| Compound | Method | Remark | Effective work function [eV] |
|---|---|---|---|
| largely disordered BeZr on amorphous Al2O3 with 2 O/nm² between them | ML-r²SCAN | a learned potential made the glass; this method failed a lab check | 3.55 |